Machine-learning estimates, not calculations

crystal, theory, remark, interfacial work of separation [J/m2]
I4/mcm Hf₂Si(101) grown on P6₃/mmc Ti₂AlC(0001), ML-r2SCAN+rVV10, -, 3.8
I4mm BaSrTi2O6(100) [perovskite (110)] on P-4m2 Si3Ge(112) [diamond structure (110)], ML-r2SCAN+rVV10, -, 1.9
Ccce AuSn₄(010) grown on Fm3̄m CaSe(100), ML-r2SCAN+rVV10, this method failed a lab check: work of separation, 0.5
P4/mmm FePt(001) grown on Pm3̄m PdCu₃(111), ML-r2SCAN+rVV10, -, 3.6
Pnma IrSi(011) grown on C2/c Ta₂O₅(100), ML-r2SCAN+rVV10, this method failed a lab check: work of separation, 1.3
Ibam V₆Si₅(010) grown on P6₃/mmc Sm(0001), ML-r2SCAN+rVV10, -, 3.2
P6̄m2 MoP(0001) grown on P3̄m1 TiTe₂(0001), ML-r2SCAN+rVV10, -, 2.3
P4/nmm LaCuOS(001) grown on Pm3̄m ScF₃(100), ML-r2SCAN+rVV10, -, 0.4
Ni(111) in contact with La₂SiO₅(1̄01), ML-r2SCAN+rVV10, this method failed a lab check: a work of adhesion's change between two substrates, 1.2
I4₁/a BaMoO₄(001) grown on Fd3̄m ZnAl₂O₄(110), ML-r2SCAN+rVV10, -, 0.9
Cmce CoGe₂(110) grown on I4mm Pb₂ZrTiO₆(110) [perovskite (100)], ML-r2SCAN+rVV10, this method failed a lab check: work of separation, 1.4
Pna21 ZnCl2(100) on Fm-3m MnS(100), ML-r2SCAN+rVV10, -, 0.6